Machine-learning estimates for real and hypothetical materials (not first-principles results)

crystal; space group; method; remark; result
junction between GaSb and Ga0.25In0.75As, (001) orientation, at the in-plane lattice constant of InP; -; ML-HSE06+SOC; this method failed a lab check; conduction band offset (In0.75Ga0.25As relative to GaSb) -0.99 eV
Bi4SeI; P6122; ML-r2SCAN+rVV10; -; predicted band-gap energy 0.00 eV